These calculated values have been blurred a little, so none is exact

Within approximate HSE06, the first-neighbour pair formed by C substituting for Al and Zn occupying one Al site in α-Al2O3 is found to have a transition level below conduction band (+2/+1) of 7.43 eV.